Calculated results with some random noise added

When Ga on Hf's site next to a vacancy of O in HfZrO4 (Pc) (an ordered alloy) is calculated with approximate DFT-HSE06, the E_b (positive if bound) for (Ga_Hf–v_O)²⁻ formed from Ga_Hf¹⁻ + v_O¹⁻ is 1.09 eV. When a hafnium–oxygen divacancy (v_Hf–v_O) in polar orthorhombic HfO2 (Pca21) is calculated with approximate DFT-HSE06 (remark: the host may rearrange around v_Hf–v_O(+2); a lower state of v_Hf–v_O(+2) may be missing; v_Hf(0) can rearrange into a lower defect; the host may rearrange around v_Hf(0); v_Hf can rearrange into a lower defect), the E_b (positive if bound) for Fermi level at the host's own trapped hole's level is 1.67 eV. We ran approximate DFT-HSE06 on W on In's site next to Zn on In's site in bixbyite In2O3 (Ia-3) and found that its E_b (positive if bound) for (W_In–Zn_In)²⁺ formed from W_In³⁺ + Zn_In¹⁻ is 1.54 eV. We ran approximate DFT-HSE06 on the N–Sn complex (N_O–Sn_Ga) in monoclinic Ga2O3 and found that its E_b (positive if bound) for neutral pair from neutral constituents is 2.33 eV. When the C–Zn complex (C_Si–Zn_Si) in diamond cubic Si is calculated with approximate DFT-HSE06, the E_b (positive if bound) for (C_Si–Zn_Si)¹⁻ formed from C_Si⁰ + Zn_Si¹⁻ is 0.82 eV. When the Cl–vacancy complex (Cl_C–v_C) in 4H-SiC is calculated with approximate DFT-HSE06 (remark: Cl_C–v_C(0) has rearranged away from the named sites), the E_b (positive if bound) for (Cl_C–v_C)⁰ formed from Cl_C⁰ + v_C⁰ is 3.03 eV. We ran approximate DFT-HSE06 on the La–vacancy complex (La_Al–v_Al) in alpha-Al2O3 (remark: La_Al–v_Al(0) can rearrange into a lower defect; the host may rearrange around La_Al–v_Al(0); La_Al–v_Al can rearrange into a lower defect; v_Al can rearrange into a lower defect) and found that its E_b (positive if bound) for neutral pair from neutral constituents is 2.7 eV. We ran approximate DFT-HSE06 on the Hf–N complex (Hf_La–N_O) in hexagonal La2O3 and found that its E_b (positive if bound) for (Hf_La–N_O)²⁻ formed from Hf_La¹⁻ + N_O¹⁻ is 0.39 eV. We ran approximate DFT-HSE06 on the B–Y complex (B_Al–Y_Al) in wurtzite AlN (P63mc) and found that its E_b (positive if bound) for (B_Al–Y_Al)¹⁻ formed from B_Al⁰ + Y_Al⁰ + e⁻ is 0.51 eV. We ran approximate DFT-HSE06 on the Ca–La complex (Ca_Zr–La_Zr) in monoclinic ZrO2 (P21/c) (remark: the host may rearrange around Ca_Zr–La_Zr(+2); the host may rearrange around Ca_Zr(0); the host may rearrange around La_Zr(+2)) and found that its E_b (positive if bound) for (Ca_Zr–La_Zr)²⁺ formed from Ca_Zr⁰ + La_Zr²⁺ is 1.18 eV. We ran approximate DFT-HSE06 on the Sn–O complex (Sn_In–O_i) in InGaZnO4 (P2/m) (atomically ordered alloy) (remark: Sn_In–O_i(-1) is lower with its parts further apart) and found that its E_b (positive if bound) for Fermi level at the conduction band minimum is -0.09 eV. We ran approximate DFT-HSE06 on the B–vacancy pair (B_Ge–v_Ge) in diamond-cubic Ge and found that its E_b (positive if bound) for (B_Ge–v_Ge)⁰ formed from B_Ge¹⁻ + v_Ge⁰ + h⁺ is 0.22 eV. When the C–vacancy complex (C_As–v_B) in cubic BAs is calculated with approximate DFT-HSE06, the E_b (positive if bound) for (C_As–v_B)¹⁻ formed from C_As¹⁻ + v_B⁰ is 0.33 eV. We ran approximate DFT-HSE06 on the C–Ta complex (C_S–Ta_Mo) in 2H-MoS2 and found that its E_b (positive if bound) for neutral pair from neutral constituents is 0.15 eV. We ran approximate DFT-HSE06 on Sc on Ga's site next to interstitial N in wurtzite GaN (P63mc) and found that its E_b (positive if bound) for (Sc_Ga–N_i)¹⁻ formed from Sc_Ga⁰ + N_i¹⁻ is 0.69 eV. When the Be–Be complex (Be_C–Be_C) in diamond (C) is calculated with approximate DFT-HSE06, the E_b (positive if bound) for (Be_C–Be_C)⁰ formed from Be_C⁰ + Be_C⁰ is 3.56 eV.